monolayer GaS on Tl(0001) by ML-r2SCAN+rVV10 with HSE06 band edges (remark: this method failed a lab check) => barrier height ΦBn 0.32 eV
InGaAs (50% In)–AlAsSb (68.75% Sb) heterointerface on a (001) GaAs substrate by ML-HSE06 + SOC (remark: this method failed a lab check) => valence band discontinuity ΔEv (positive if higher in In₀.₅Ga₀.₅As) -0.29 eV